SrTa2O4 (space group C2221) was studied in ML-r²SCAN+U and HSE06, where its largest longitudinal e equals 0.17 C/m².

tetragonal Ba$_2$Mn$_2$BiGaSe (space group I4mm, no. 107) was studied in ML-r²SCAN+rVV10, where its vibrational free energy (600 K) equals -222 meV/atom.

Within ML-r2SCAN, VAu (space group C2/m) is found to have a net moment of 0.000 μB per atom.

Ag2Sn4Bi2Se3S9 (space group P-1) was studied in ML-r²SCAN with spin–orbit coupling, where its valence spin splitting equals 0.00 meV.